Learned estimates of DFT results for possibly hypothetical materials

[ML-r²SCAN] Te2RhS4 [Imma]: formation energy with spin-orbit coupling = -0.18 eV/atom
[ML-r²SCAN] La3AuSi3Sn2 [P-62m]: absorption of a small sphere in water (400 to 700 nm) = 13.5 μm²/μm³
[ML-HSE06] Sr4CaMoPtO9 [P21/c]: estimated band gap with spin-orbit coupling = 2.37 eV
[ML-r²SCAN] Ba3Pt2Ag2 [C2/m]: reflectance (450 nm) = 37.0 %
[ML-r²SCAN] CuIn2SiO6 [P1]: electron density of states mass = 8.6 m_e
[ML-r2SCAN+SOC] C14H13NO3Zn [P-1]: valence spin splitting coefficient α = 0.0000 eV Å
[ML-r²SCAN] ordered Sr0.9375Ca0.0625 [P4/mmm]: resistivity times mean free path along worst axis = 34.9 ×10⁻¹⁶ Ω m²
[ML-r²SCAN] BiB2Au3O9 [P1]: vibrational free energy (100 K) = 80.7 meV/atom
[ML-r²SCAN] LaRhP2 [P21/m]: lowest plasmon = 16.2 eV
[ML-r²SCAN] MoMg2 [Fd-3m]: lowest plasmon = 14.0 eV
[ML-r2SCAN with HSE06 band edges] BNb3O9 [Pnma], v_Nb center, in the growth that favours it most (remark: further charges may be stable): formation energy with Fermi level at valence band top (charge +2) = 3.70 eV
[ML-r2SCAN+U shifted to the HSE06 gap] BWO4 [I41/a]: onset of direct absorption at 10 per μm = 2.91 eV
[ML-r²SCAN] Sb2O5 [Cmcm], at 300 K: lattice thermal conductivity in 100 nm grains = 9.5 W/(m K)
[ML-r²SCAN] La3YNb2Ir6 [R-3m]: reflectance (dip in reflectance) = 50.2 %
[ML-r²SCAN] Ca2Rh4NiGa3 [P-4m2]: interband ε2 (3 eV) = 10.2
[ML-r²SCAN] Sr3YGa4 [Pm]: interband ε2 (1 eV) = 20.7
[ML-r²SCAN] AgCo3O6 [Cmcm]: interband ε2 (1.5 eV) = 4.90
[ML-r²SCAN] CaPt(PO4)2 [C2/m]: r2SCAN gap without the coupling = 2.11 eV
[ML-r²SCAN] Ta2Al4Fe3Co2Mo6 [C2/m]: cohesive energy = 5.32 eV/atom
[ML-r²SCAN] Na2Hg3Ge2Se8 [Aea2]: r2SCAN gap without the coupling = 1.28 eV
[ML-r²SCAN] Sr6In2O [Fm-3m]: elastic constant (C11) = 36 GPa
[ML-r2SCAN+U] MnVCoSO8 [P-1]: distance to the next valence band of its spin = 0.065 eV
[ML-r²SCAN] Ra3SiO5 [I4/mcm], at 300 K: median lifetime (heat carriers) = 2.29 ps
[ML-r²SCAN] Sr3PtBi3 [C2/m]: interband ε2 (0.5 eV) = 21.0
[ML-r2SCAN+U] Ba2La2MgTe2O12 [R-3], at 300 K: frequency below which heat is carried (50%) = 50.1 cm-1
[ML-r²SCAN] Zn3In2Ga4Te8Se4 [P-42m]: isochoric specific heat at 298 K = 0.248 J/(g K)
[ML-r²SCAN] Ti6MnSn2 [P-62m]: hydrostatic bulk modulus = 107 GPa
[ML-r²SCAN] BaCa2Al2Cu3F5 [Immm] (remark: probably metallic, and in good metals electrons carry most of the heat): minimum lattice thermal conductivity = 0.96 W/(m K)
[ML-r²SCAN] Y3Sn2Pt [Cmce]: permittivity at 633 nm (ε1) = 2.5
[ML-DD-r2SCANH with spin-orbit coupling] La5TlTi4O17 [Pnnm]: excess of the least direct gap over the band gap by DD-r2SCANH = 0.019 eV
[ML-r²SCAN] Y6Sb2P3Se [P63/mmc]: states at Fermi level = 0.225 per eV per atom
[ML-r2SCAN+rVV10] Ag2SnTe3 [Imm2]: elastic constant (C12) = 25 GPa